ML estimates for materials that may not exist (not calculations)

[ML-DFT (r2SCAN)] largely disordered Lu on amorphous HfO2 with 7 O/nm² between them (remark: a learned potential made the glass; this method failed a lab check): metal gate effective work function = 3.4 eV
[ML-r²SCAN with HSE06's shift] amorphous Si74Al21Ba5 oxide (remark: a learned potential made the glass; this method failed a lab check): predicted band gap energy by the Tauc method = 6.8 eV
[ML-DFT (r2SCAN)] amorphous Bi61Ga39 oxide (remark: a learned potential made the glass): static relative permittivity = 20
[ML-hybrid DFT (HSE06)] Ba2SnSiAs4 [I-42m]: electronic dielectric constant = 10